Throughout this document, values are a machine-learned model's estimates of what the named functional would produce, not calculations or measurements. Some random noise has been added.

Estimated HSE predicts the complex binding energy (neutral pair from neutral constituents, > 0 is attractive) for F_Ge-Na_i in zinc-blende SiGe (long-range-ordered alloy) to be 1.74 eV.
Evaluating the Eb (neutral pair from neutral constituents, isolated defects minus complex) for Na on Ge's site next to interstitial W in zinc-blende SiGe (F-43m, an ordered alloy) with estimated HSE gives 2.13 eV.
Evaluating the interstitial-to-cluster binding energy for Hf at an interstitial site attached to a monovacancy with two Bi substituted in its first shell in elemental silicon-I (remark: all defects neutral) with estimated HSE gives 2.00 eV.
At the estimated HSE level, the total binding energy for a dopant-vacancy complex of composition N2AlV in diamond cubic Si (Fd-3m) (remark: all defects neutral) is about 6.0 eV.
Evaluating the complex binding energy (> 0 is attractive) for neutral pair from neutral constituents for a complex of a nickel atom occupying a germanium lattice site and a palladium atom occupying a silicon lattice site in zinc blende Si₀.₅Ge₀.₅ (an ordered alloy) with estimated HSE gives 0.80 eV.
Modelling a vacancy whose nearest neighbours include three C in diamond-cubic Ge (Fd-3m) after capturing interstitial C with estimated HSE, one finds that the interstitial binding energy (relative to the existing neutral cluster and a distant neutral interstitial, positive if bound) is 4.67 eV.
The value we adopt for the estimated HSE E<sub>b</sub> (neutral pair from neutral constituents, > 0 is attractive) of a substitutional indium impurity at the germanium site neighboring an interstitial sodium atom (In<sub>Ge</sub>–Na<sub>i</sub>) in zinc-blende SiGe (F-43m, No. 216, ordered alloy phase) is about 1.54 eV.
If you need the binding energy Eb (neutral defects, energy released on pairing) for interstitial Co next to interstitial O in diamond cubic Si (Fd-3m), estimated HSE gives 0.3 eV.
We report the estimated HSE Eb (positive if bound) for neutral pair from neutral constituents for a substitutional Co dopant neighboring C at an interstitial site in Si as 1.9 eV.
Estimated HSE puts the interstitial binding energy (relative to the existing neutral cluster and a distant neutral interstitial, positive if bound) for one Mo atom in an interstitial position bound to a vacant site bordered by one Al in substitutional positions in diamond-cubic Ge (Fd-3m) at 2.6 eV.
Estimated HSE | a $\mathrm{As_{Ge}}$-$\mathrm{Bi_{Ge}}$ pair in Ge | pair binding energy for neutral defects (> 0 is attractive) | about 0.37 eV
The predicted capture energy (drop in energy on adding one neutral interstitial to the neutral cluster) for the defect in Si-I made by adding an interstitial Fe atom to a vacant site bordered by two Sn in substitutional positions, using estimated HSE, is 2.5 eV.
For a Pd–F defect pair (Pd_Si–Fᵢ) in silicon, the binding energy (positive if they attract) (between neutral defects) at the estimated HSE level of theory is 1.7 eV.
Within estimated HSE, the trapping energy (energy released when the neutral cluster binds one more neutral interstitial) for a single H interstitial attached to a vacancy whose nearest neighbours include two N in Si comes to 2.45 eV.
The estimated HSE functional places the interstitial trapping energy (energy before capture minus energy after, neutral charge states throughout) for a dopant-vacancy complex of composition MgV in diamond cubic Si after capturing an extra Ni atom between lattice sites at 2.07 eV.
For H on Ge's site next to vanadium on Ge's site in diamond-cubic Ge (Fd-3m), the binding energy (positive if they attract) (between neutral defects) at the estimated HSE level of theory is 1.9 eV.
